Estimates for ideal, clean interfaces

{"formula": "C15 MgCu₂(110) deposited on orthorhombic Cu₂SnTe₃(010)", "xc": "ML-estimated r2SCAN+rVV10", "separation work [J/m2]": 1.59}
{"formula": "tetragonal Y₂BiO₂(001) deposited on zircon-type HfSiO₄(101)", "xc": "ML-estimated r2SCAN+rVV10", "remark": "this method failed a lab check: work of separation", "separation work [J/m2]": 1.61}
{"formula": "I4/mmm In(001) on P21/m TiS3(10-1)", "xc": "ML-estimated r2SCAN+rVV10", "remark": "this method failed a lab check: work of separation", "separation work [J/m2]": 0.54}
{"formula": "cubic Pd₁₆S₇(110) deposited on fcc Cu(100)", "xc": "ML-estimated r2SCAN+rVV10", "separation work [J/m2]": 2.97}
{"formula": "orthorhombic ScGe₂(001) deposited on hexagonal Ti₃Se₄(101̄0)", "xc": "ML-estimated r2SCAN+rVV10", "separation work [J/m2]": 1.38}
{"formula": "R-3c Ti2O3(11-20) on Fm-3m La(111)", "xc": "ML-estimated r2SCAN+rVV10", "separation work [J/m2]": 2.04}
{"formula": "cubic LaB₆(111) deposited on cubic ScAl₃(110)", "xc": "ML-estimated r2SCAN+rVV10", "separation work [J/m2]": 1.68}
{"formula": "cubic YH₂(111) deposited on cubic BaF₂(111)", "xc": "ML-estimated r2SCAN+rVV10", "remark": "this method failed a lab check: work of separation", "separation work [J/m2]": 0.52}
{"formula": "I4/mmm La2BiO2(101) on I4/mmm TaNi2(110)", "xc": "ML-estimated r2SCAN+rVV10", "separation work [J/m2]": 2.31}
{"formula": "Os(0001) on TiAl-ended Ti3AlN(001) (antiperovskite structure)", "xc": "ML-estimated r2SCAN+rVV10", "remark": "this method has passed no lab check, and failed one on pairs that react", "ideal work of separation (W_sep) [J/m2]": 4.76}
{"formula": "Co(0001) on Y-ended YB2(0001) (aluminium diboride structure)", "xc": "ML-estimated r2SCAN+rVV10", "remark": "this method has passed no lab check, and failed one on pairs that react", "ideal work of separation (W_sep) [J/m2]": 3.37}
{"formula": "P6/mmm La10Si8O3(10-10) on P-31m Ta2N(0001)", "xc": "ML-estimated r2SCAN+rVV10", "separation work [J/m2]": 3.15}
{"formula": "cubic LaPb₃(110) deposited on monoclinic As₂Se₃(010)", "xc": "ML-estimated r2SCAN+rVV10", "remark": "this method failed a lab check: work of separation", "separation work [J/m2]": 0.75}
{"formula": "hexagonal Pt₂Si₃(0001) deposited on antifluorite Li₂O(111)", "xc": "ML-estimated r2SCAN+rVV10", "remark": "this method failed a lab check: work of separation", "separation work [J/m2]": 1.26}
{"formula": "Ce(001)/Si₃N₄(0001) (β-silicon nitride structure) interface", "xc": "ML-estimated r2SCAN+rVV10", "remark": "this method failed its lab check", "ideal work of separation (W_sep) [J/m2]": 2.84}
{"formula": "fcc Au(100) deposited on hexagonal PdTe(101̄0)", "xc": "ML-estimated r2SCAN+rVV10", "separation work [J/m2]": 1.39}
{"formula": "Fm-3m Ni(111) on Pnma YCuS2(100)", "xc": "ML-estimated r2SCAN+rVV10", "remark": "this method failed a lab check: work of separation", "separation work [J/m2]": 1.76}
{"formula": "Fm-3m ThN(100) on C2221 Y3TaO7(010)", "xc": "ML-estimated r2SCAN+rVV10", "remark": "this method failed a lab check: work of separation", "separation work [J/m2]": 1.36}
{"formula": "hexagonal Hf(101̄0) deposited on tetragonal FePt(101)", "xc": "ML-estimated r2SCAN+rVV10", "separation work [J/m2]": 4.37}
{"formula": "P4/mbm Mo3B2(201) on P-6m2 MoC(10-10)", "xc": "ML-estimated r2SCAN+rVV10", "separation work [J/m2]": 5.02}
{"formula": "B2 TiTc(111) deposited on orthorhombic SnS(100)", "xc": "ML-estimated r2SCAN+rVV10", "remark": "this method failed a lab check: work of separation", "separation work [J/m2]": 2.89}
{"formula": "P42/nmc HfO2(001) on P42/mnm MnO2(100)", "xc": "ML-estimated r2SCAN+rVV10", "separation work [J/m2]": 1.89}
{"formula": "monoclinic TaTe₂(201̄) deposited on aragonite-type LaBO₃(011)", "xc": "ML-estimated r2SCAN+rVV10", "remark": "this method failed a lab check: work of separation", "separation work [J/m2]": 0.44}
{"formula": "Sr(001)/TiSi₂(111) (C49 structure) interface", "xc": "ML-estimated r2SCAN+rVV10", "remark": "this method has passed no lab check, and failed one on pairs that react", "ideal work of separation (W_sep) [J/m2]": 1.69}
{"formula": "C40 NbGe₂(101̄0) deposited on bcc Li(100)", "xc": "ML-estimated r2SCAN+rVV10", "separation work [J/m2]": 2.21}
{"formula": "fcc Au(111) deposited on monoclinic LaNbO₄(221̄)", "xc": "ML-estimated r2SCAN+rVV10", "remark": "this method failed a lab check: work of separation", "separation work [J/m2]": 0.81}
{"formula": "TiSi₂(001) [Fddd] deposited on α2-Ti₃Al(101̄0)", "xc": "ML-estimated r2SCAN+rVV10", "separation work [J/m2]": 4.09}
{"formula": "Fm-3m HoS(100) on Fdd2 Y3Ge5(011)", "xc": "ML-estimated r2SCAN+rVV10", "separation work [J/m2]": 1.13}
{"formula": "Nb(110)/Mo₂N(101) (anti-anatase type) interface", "xc": "ML-estimated r2SCAN+rVV10", "remark": "this method has passed no lab check, and failed one on pairs that react", "ideal work of separation (W_sep) [J/m2]": 4.69}
{"formula": "Pm-3m LaPd3(110) on Pm-3m CsAu(110)", "xc": "ML-estimated r2SCAN+rVV10", "remark": "this method failed a lab check: work of separation", "separation work [J/m2]": 1.51}
{"formula": "tetragonal BaSrTi₂O₆(110) [perovskite (100)] deposited on tetragonal Cu₂ZnGeSe₄(001)", "xc": "ML-estimated r2SCAN+rVV10", "separation work [J/m2]": 0.92}
{"formula": "P63mc MgTe(10-10) on Pbcm PbO(100)", "xc": "ML-estimated r2SCAN+rVV10", "separation work [J/m2]": 0.26}